Surrogate-model predictions

Task: estimate the ML-predicted r2SCAN+rVV10 result for C (110) (Fd-3m) grown on ZnAs (100) (Pbca).
Answer: work of separation W_sep 2.12 J m-2

Task: estimate the ML-predicted r2SCAN+rVV10 result for Fe (100) (Im-3m) grown on AgInO2 (01-12) (R-3m) (remark: this method failed a lab check: work of separation).
Answer: work of separation W_sep 1.9 J m-2

Q: What does ML-predicted r2SCAN+rVV10 give for C2/m BiS2(110) on Fm-3m MgO(100)?
A: The work of separation W_sep is 0.39 J m-2.

Q: What does ML-predicted r2SCAN+rVV10 give for Ti2N (210) (P42/mnm) grown on TaRu (110) (P4/mmm)?
A: The work of separation W_sep is 4.31 J m-2.